Machine-learning estimates, not calculations

Q: What does estimated r2SCAN give for I(As) diffusing via V(As) [+3] in zinc-blende AlAs?
A: The kinetic barrier to long-range diffusion is 2.67 eV.

Q: What does ML-predicted HSE06 give for Ge at a site normally held by Y in the first coordination shell of one S atom in place of a host O atom in bixbyite Y2O3?
A: The association energy for Ge_Y(+1) + S_O(0) → Ge_Y–S_O(+1) is 1.42 eV.